# Output of a DFT surrogate for known or invented materials (not simulated directly)

According to ML-r2SCAN meta-GGA, melt-quenched amorphous Si0.95Mg0.05O1.619N0.221 (remark: a learned potential made the glass) has a predicted band gap including tail states of 4.13 eV.

At the ML-HSE06 hybrid DFT level, melt-quenched amorphous As21Sb22Ge7S50 (remark: a learned potential made the glass) shows a predicted electronic gap not counting tail states of 2.24 eV.

At the ML-r2SCAN meta-GGA level, melt-quenched amorphous Si0.51Y0.31Sc0.18O0.933N0.548 (remark: a learned potential made the glass) shows a predicted band gap including tail states of 3.32 eV.

At the ML-HSE06 hybrid DFT level, amorphous Al55Si34Y11 oxynitride with 25% N (remark: a learned potential made the glass) shows a predicted band gap including tail states of 4.42 eV.

According to ML-HSE06 hybrid DFT, melt-quenched amorphous Te26Sb26S48 (remark: a learned potential made the glass) has a predicted electronic gap not counting tail states of 1.62 eV.

According to ML-r2SCAN meta-GGA, amorphous Sb65Al29Y6 oxynitride with 14% N (remark: a learned potential made the glass) has a predicted band gap including tail states of 2.45 eV.

At the ML-HSE06 hybrid DFT level, melt-quenched amorphous 66.2SiO2–25Y2O3–8.8TiO2 (mol%) (remark: a learned potential made the glass) shows a predicted band gap including tail states of 4.84 eV.

At the ML-HSE06 hybrid DFT level, melt-quenched amorphous Ge12S80Te8 (remark: a learned potential made the glass) shows a predicted electronic gap not counting tail states of 2.67 eV.

According to ML-HSE06 hybrid DFT, amorphous Si72Al24Sr4 oxide (remark: a learned potential made the glass) has a predicted band gap including tail states of 5.86 eV.

At the ML-HSE06 hybrid DFT level, amorphous Ga34As32Se34 (remark: a learned potential made the glass) shows a predicted electronic gap not counting tail states of 2.18 eV.

According to ML-HSE06 hybrid DFT, melt-quenched amorphous 36Al2O3–33Y2O3–31Ta2O5 (mol%) (remark: a learned potential made the glass) has a predicted band gap including tail states of 5.09 eV.

At the ML-HSE06 hybrid DFT level, amorphous Si62La29Mg9 oxide (remark: a learned potential made the glass) shows a predicted band gap including tail states of 5.76 eV.